ML estimates for materials that may not exist:

We ran ML-r2SCAN on the (100) surface of RaO3 (Aea2) and found that its IP is 3.94 eV.